A machine-learned model estimated all of the following values to approximate the stated functional; they are not calculations or measurements. Some random noise has been added.

For a system consisting of one B atom in place of a host Si atom at the interface of Re on SiGe(001) (remark: an idealized interface), the ML-predicted r2SCAN bulk-to-interface segregation energy is -1.5 eV.
Estimated dopant segregation energy for In on the Si sublattice at the junction of Fe3Si and SiGe(110) (remark: an idealized interface) (ML-predicted r2SCAN): -1.5 eV.
For the Te-on-Si substitution at the plane of contact between Gd and SiGe(001) (remark: an idealized interface), the interfacial segregation energy expected from ML-predicted r2SCAN is -3.71 eV.
For the Al_Ge substitutional defect at the interface between HfSi2 (C49) and Ge(110) (remark: an idealized interface), the ML-predicted r2SCAN interface segregation energy (referenced to the dopant inside the semiconductor, negative if the best interface site attracts it) is -0.3 eV.
Using ML-predicted r2SCAN, we find that the energy of segregation (dopant at the optimal interface site minus dopant in the semiconductor) for an interstitial Nb atom at the interface of Ge(111) with an overlayer of TaSi2 (remark: an idealized interface) is -2.88 eV.
Result for substitutional Sn on the Si site at the Eu (bcc)/Si(001) interface (remark: an idealized interface), ML-predicted r2SCAN level, bulk-to-interface segregation energy: -2.2 eV.
For a system consisting of the NiGe/Si(001) interface with the Be-on-Si substitution (remark: an idealized interface), the ML-predicted r2SCAN interface segregation energy (referenced to the dopant inside the semiconductor, negative if the best interface site attracts it) is about -1.22 eV.
